Q: What does ML-r2SCAN give for CaPbZrTiO6 (P21/c)?
A: The hole effective mass mh* is 1.15 mₑ.

Task: estimate the ML-r²SCAN+rVV10 result for the (11-23) surface plane of In2CaBaCl6 (R3).
Answer: VBM depth below vacuum 5.87 eV

Task: estimate the ML-HSE06 result for C16H12Br2O2 (P-1).
Answer: predicted VBM–CBM gap 3.48 eV

Q: What does ML-r²SCAN+rVV10 give for Ir(001) on SrO-ended SrTiO3(001) (cubic perovskite structure) (remark: this method failed a lab check)?
A: The ideal work of separation (W_sep) is 1.24 J/m2.

Q: What does ML-r2SCAN give for Au2Nb4N5 (P-3m1)?
A: The incompressibility is 244 GPa.

Q: What does ML-HSE06 + SOC give for the junction between In0.5Ga0.5As0.0625Sb0.9375 and AlAs0.25Sb0.75, (001) orientation, at the in-plane lattice constant of AlAs0.375Sb0.625 (remark: this method failed a lab check)?
A: The valence band offset of In0.5Ga0.5As0.0625Sb0.9375 with respect to AlAs0.25Sb0.75 is 0.77 eV.

Task: estimate the ML-r2SCAN result for Ni4GaSi7 (P-43m).
Answer: plasma frequency 5.45 eV

Task: estimate the ML-r2SCAN result for TbB2N2 (P4/mbm).
Answer: incompressibility 204 GPa

Q: What does ML-HSE06 give for Tm substituting for Ba in BiMgBaF (P4/nmm) (remark: further charges may be stable; 4f levels left out)?
A: The (+/0) CTL above the VBM is 1.46 eV.

Q: What does ML-r²SCAN+rVV10 with HSE06 band edges give for Aem2 Bi2TeO5(100) on Pnma CaZrO3(001)?
A: The valence band offset of Bi2TeO5 with respect to CaZrO3 is 0.82 eV.

Task: estimate the ML-r²SCAN+rVV10 result for the (110) surface of Zn8I9Br4Cl3 (Cm).
Answer: surface energy per unit area 0.21 J/m2

Q: What does ML-r²SCAN, with HSE06's ε∞ give for Sn8Co7CaO24 (Cmmm)?
A: The static relative permittivity is 14.5.